Estimates from a network trained on simulations for possibly hypothetical materials (not first-principles results):

At the ML-r2SCAN+rVV10 level, 47B₂O₃–31Ta₂O₅–22Al₂O₃ glass (mol%) (remark: a learned potential made the glass) shows a mass density (ρ) of 4.39 g/cc.

At the ML-r2SCAN+rVV10 level, 39.9Al₂O₃–32.2MgO–15.4SiO₂–12.6GeO₂ glass (mol%) (remark: a learned potential made the glass) shows a mass density (ρ) of 3.20 g/cc.

According to ML-r2SCAN+rVV10, amorphous Hf83B10Si7 oxide (remark: a learned potential made the glass) has a mass density (ρ) of 8.43 g/cc.

At the ML-r2SCAN+rVV10 level, amorphous W58Ti23Ge19 oxide (remark: a learned potential made the glass) shows a mass density (ρ) of 4.84 g/cc.